Machine-learning estimates for real and hypothetical materials (not simulated directly)

formula & symmetry & case & theory & remark & result \\
\hline
(11-20)-oriented Be2(BO3)F surface & R-3c & from the bulk band edges & ML-DFT-r2SCAN & - & ionisation energy 9.34 eV \\
α-FeSi2/ZnO(000-1) stack & - & - & ML-r2SCAN with HSE06 band edges & this method failed a lab check & Schottky barrier to the conduction band -0.04 eV \\
crystalline W3Nb on amorphous Al2O3 with 2 O/nm² between them & - & - & ML-DFT-r2SCAN & a learned potential made the glass; this method failed a lab check & gate electrode EWF 4.24 eV \\
Th6Pd16In7 & Fm-3m & - & ML-DFT-r2SCAN & - & intraband plasma frequency 2.42 eV \\